Surrogate-model predictions

Within ML-estimated r2SCAN, the +2 state of substitutional Se on the O sublattice diffusing with a O vacancy in zircon, ZrSiO4 is found to have a rate-limiting migration barrier of 2.78 eV.